Estimated by a model fitted to DFT

ML-estimated DFT-HSE06 predicts that a B-for-Hf substitution next to a P-for-O substitution in monoclinic hafnium oxide (remark: shallow levels aren't counted) has a (2+/2-) charge transition level above the VBM of 3.07 eV.
estimated DFT-HSE06 gives Alᵢ diffusion in zirconia (ZrO₂) (P2₁/c, monoclinic) (monoclinic, q = +3) a migration barrier of 2.25 eV.